Machine-learning estimates, not calculations

surrogate r2SCAN meta-GGA gives Nb migration by the vacancy mechanism in Ga2O3 in C2/m (β-phase, on Ga's site, paired with a vacancy of Ga, charge -1) a migration barrier of 2.62 eV.